Cu3MgRb2S4 (P1) was studied in ML-r2SCAN+rVV10 (remark: without LO-TO splitting), where its ω_max(Γ) equals 385 1/cm.

Within ML-r2SCAN, AlMgS7Sc3 (P222_1) (remark: without LO-TO splitting) is found to have an ω_max(Γ) of 455 1/cm.

Within ML-r2SCANh, strontium metavanadate (Pnma) (remark: without LO-TO splitting) is found to have an ω_max(Γ) of 1011 1/cm.

MgCo4Si5 (P6/mmm) was studied in ML-r2SCAN (remark: without LO-TO splitting), where its ω_max(Γ) equals 478 1/cm.

lead diselenide (Pa-3) was studied in ML-r2SCAN+rVV10 (remark: without LO-TO splitting), where its ω_max(Γ) equals 268 1/cm.

Within ML-r2SCAN+U, selenate jarosite Fe3H6O14RbSe2 (remark: without LO-TO splitting) is found to have an ω_max(Γ) of 3634 1/cm.

Ba8Be2GeSi5B4O28 (P-4) was studied in ML-r2SCAN (remark: without LO-TO splitting), where its ω_max(Γ) equals 1179 1/cm.

Within ML-r2SCAN, Lu4O5 (Cc) (remark: without LO-TO splitting) is found to have an ω_max(Γ) of 582 1/cm.

Within ML-r2SCAN, C2CeFe (Cc) (remark: without LO-TO splitting) is found to have an ω_max(Γ) of 1279 1/cm.

Within ML-r2SCAN, KCa12Si4O18(SeO4)2F (R-3m) (remark: without LO-TO splitting) is found to have an ω_max(Γ) of 1011 1/cm.

Within ML-r2SCAN+U, C12H17NO3 (P-1) (remark: without LO-TO splitting) is found to have an ω_max(Γ) of 3143 1/cm.

GdAl23Si6O48 (Pm) was studied in ML-r2SCAN (remark: without LO-TO splitting), where its ω_max(Γ) equals 1083 1/cm.

As2CoLiO7 (C2) was studied in ML-r2SCAN+U (remark: without LO-TO splitting), where its ω_max(Γ) equals 930 1/cm.

Al2O7Si2 (Fd-3m) was studied in ML-r2SCAN (remark: without LO-TO splitting), where its ω_max(Γ) equals 937 1/cm.

Within ML-r2SCAN+U, Ba3Ni2O9Pt (Pnma) (remark: without LO-TO splitting) is found to have an ω_max(Γ) of 682 1/cm.

Within ML-r2SCAN, BeCa2CdGe4P8 (I-4) (remark: without LO-TO splitting) is found to have an ω_max(Γ) of 461 1/cm.

ordered Mg0.75Zn0.25Se (P-43m) was studied in ML-r2SCAN+rVV10 (remark: without LO-TO splitting), where its ω_max(Γ) equals 304 1/cm.

As3Cs2 (Fmmm) was studied in ML-r2SCAN+rVV10 (remark: without LO-TO splitting), where its ω_max(Γ) equals 291 1/cm.

Ag2O4Sr (I4_1/a) was studied in ML-r2SCANh (remark: without LO-TO splitting), where its ω_max(Γ) equals 618 1/cm.

Nb4Ni2O4S9SeTa (C2) was studied in ML-r2SCAN+rVV10 (remark: without LO-TO splitting), where its ω_max(Γ) equals 698 1/cm.

Sr2(SO4)2·H2O (P3_121) was studied in ML-r2SCAN (remark: without LO-TO splitting), where its ω_max(Γ) equals 3521 1/cm.

TiV2O7 (Pa-3) was studied in ML-r2SCAN (remark: without LO-TO splitting), where its ω_max(Γ) equals 1062 1/cm.

Cs2TiP2 (P1) was studied in ML-r2SCAN+rVV10 (remark: without LO-TO splitting), where its ω_max(Γ) equals 439 1/cm.

C22H26O4 (P-1) was studied in ML-r2SCAN (remark: without LO-TO splitting), where its ω_max(Γ) equals 3157 1/cm.